Machine-learning estimates for real and hypothetical materials (not first-principles results).

Compound; Space group; Case; Functional; Remark; Result
KPrTiS4; P4/nmm; (100) surface, from the bulk band edges; ML-HSE06; 4f levels left out; ionization potential (IP) 5.7 eV
amorphous silicon titanium magnesium oxide (Ti/(Si+Ti+Mg) = 0.22, Mg/(Si+Ti+Mg) = 0.22); -; -; ML-r²SCAN; a learned potential made the glass; formation energy per atom -3.0 eV per atom
Zr2Ta3Ni4 (301); I4/mmm; -; ML-r²SCAN; -; work function 4.2 eV
Cu2MnSnTe3S; Cm; Cu vacancy, in the growth environment that most promotes this defect; ML-r2SCAN+rVV10 with HSE06 band edges; further charges may be stable; ΔHf (EF = E_VBM + Eg/2) 0.2 eV
amorphous SiO2/HfO2 with an oxide layer of 75% Te and 25% B; -; -; ML-r²SCAN; "a learned potential made the glass; this method failed a lab check; the HfO2 is largely crystalline"; ΔVT -0.86 V
SrF2 (011); Pnma; -; ML-r²SCAN; -; surface energy 0.6 J/m2
Li3VO4; I-42m; -; ML-HSE06; -; high-frequency relative permittivity 3.0
Ge(111) with a ZrRu2 overlayer; -; -; ML-r²SCAN; -; areal energy density of the interface 0.2 J/m2
Ni3Zn5; Cmmm; -; ML-r²SCAN; -; predicted Eg 0.0 eV
Ba8RuTa15O48; P312; -; ML-HSE06; -; predicted Eg 3.3 eV
PrCoSn; P31m; neutral Pr vacancy, at the Pr-rich extreme; ML-r²SCAN; -; defect formation enthalpy ΔHf 3.0 eV
Tb2Fe3Al; R-3m; -; ML-r²SCAN; -; ΔEf -0.1 eV per atom
Fe–Zr–B–C metallic glass (58 at.% Fe, 17 at.% Zr, 13 at.% B and 12 at.% C); -; -; ML-r²SCAN; a learned potential made the glass; formation energy per atom 0.0 eV per atom
monolayer phosphorene on Re(10-10); -; -; ML-r2SCAN+rVV10 with HSE06 band edges; this method failed a lab check; Ec − EF at the interface 0.7 eV
Bi2CoMnO6; R3; temp. 300 K; ML-r2SCAN+U; -; isotopically pure lattice thermal conductivity 3.2 W/m·K
amorphous Ti37Si35Ge28 oxide; -; -; ML-r2SCAN+rVV10; a learned potential made the glass; formation energy per atom -2.7 eV per atom
Fe2Cu3HgS12 (10-1); Pm; -; ML-r²SCAN; -; surface energy 0.3 J/m2
Pnma Ni2Si(101) on R-3m RbLaS2(10-14), fit 2; -; -; ML-r2SCAN+rVV10 with HSE06 band edges; this method failed a lab check; Ec − EF at the interface 1.1 eV
cubic SrZrO3(100) grown on monoclinic Ga2O3(100); -; -; ML-r2SCAN+rVV10 with HSE06 band edges; -; VBO (SrZrO3 − Ga2O3) 0.6 eV
amorphous Sb3Se97; -; -; ML-r2SCAN+rVV10; a learned potential made the glass; formation energy per atom 0.1 eV per atom
HfScNi5; P4mm; -; ML-r²SCAN; -; ΔEf -0.4 eV per atom
Zr9Ge3O11; Pmma; -; ML-r²SCAN; -; predicted Eg 0.0 eV
ZrN(100)–1L arsenene interface; -; -; ML-r2SCAN+rVV10 with HSE06 band edges; this method failed a lab check; Ec − EF at the interface 0.3 eV
MgBe3S4; P-43m; interstitial S; ML-r2SCAN with HSE06 band edges; further charges may be stable; (+1/0) defect level above the top of the valence band 0.8 eV